Machine-learning estimates, not calculations

formula & functional & work per unit area to separate the interface into two free surfaces [J/m²] \\
\hline
hexagonal MgTe(112̄0)/tetragonal BaMoO₄(112) & ML-r2SCAN+rVV10 & 0.7 \\